Estimated by a model fitted to DFT

Q: What does ML-r2SCAN+rVV10 give for La(111) in contact with TiAl-terminated Ti₃AlC(001) (remark: this method has passed no lab check, and failed one on pairs that react)?
A: The work of separation is 2.18 J/m².

Q: What does ML-r2SCAN+rVV10 give for Mo₂GaC(101̄2) (P6₃/mmc) deposited on BAsO₄(100) (I4̄) (remark: this method failed a lab check: work of separation)?
A: The work of separation is 1.3 J/m².

Q: What does ML-r2SCAN+rVV10 give for NiSi(001) (Pnma) deposited on NbAs₂(201̄) (C2/m)?
A: The work of separation is 2.18 J/m².

Task: estimate the ML-r2SCAN+rVV10 result for Bi₂Te₂Se(0001) (R3̄m) deposited on Bi₄Te₃(101̄4) (R3̄m).
Answer: work of separation 0.3 J/m²

Task: estimate the ML-r2SCAN+rVV10 result for HfC(100) (Fm3̄m) deposited on WS₂(0001) (P6₃/mmc) (remark: this method failed a lab check: work of separation).
Answer: work of separation 0.53 J/m²

Q: What does ML-r2SCAN+rVV10 give for CuSe₂(101) (Pnnm) deposited on AlB₂(101̄1) (P6/mmm)?
A: The work of separation is 1.45 J/m².

Q: What does ML-r2SCAN+rVV10 give for TiSe₂(0001) (P3̄m1) deposited on Pt(100) (Fm3̄m)?
A: The work of separation is 1.62 J/m².

Q: What does ML-r2SCAN+rVV10 give for Ba(110) in contact with ZnF₂(110) (remark: this method failed a lab check: a work of adhesion's change between two substrates)?
A: The work of separation is 2.3 J/m².

Task: estimate the ML-r2SCAN+rVV10 result for SrCaGe(100) (Pnma) deposited on SrS(100) (Fm3̄m).
Answer: work of separation 0.62 J/m²

Q: What does ML-r2SCAN+rVV10 give for Ti₂AlC(0001) (P6₃/mmc) deposited on MgBe₂N₂(0001) (P3̄m1) (remark: this method failed a lab check: work of separation)?
A: The work of separation is 3.25 J/m².

Task: estimate the ML-r2SCAN+rVV10 result for InS(100) (Pnnm) deposited on RuAl₂(001) (Fddd).
Answer: work of separation 1.31 J/m²

Task: estimate the ML-r2SCAN+rVV10 result for Rh(111) (Fm3̄m) deposited on Na₂PtO₂(011) (Immm) (remark: this method failed a lab check: work of separation).
Answer: work of separation 0.89 J/m²